Surrogate-model predictions

quartz-type GeO2, V_Ge vacancy paired with an extra, interstitial Ni atom
functional: surrogate HSE06
fixed-charge binding energy for v_Ge(0) + Ni_i(0) → v_Ge–Ni_i(0): 3.8 eV

silicon, platinum at a silicon site paired with interstitial chromium
functional: ML-estimated HSE06
binding energy for E_F pinned at the valence band's top: 0.41 eV

β-Ga2O3, nearest-neighbor pair of a Zn atom occupying a Ga site and Ge on the Ga site
functional: estimated HSE06
binding energy (positive if they attract) (Ge_Ga(+1) + Zn_Ga(0) → Ge_Ga–Zn_Ga(+1)): 0.15 eV

wurtzite gallium(III) nitride, C on the Ga site paired with an interstitial vanadium atom
functional: ML-HSE
binding energy (positive if they attract) (C_Ga(+1) + vanadium_i(+3) → C_Ga–vanadium_i(+4)): 0.55 eV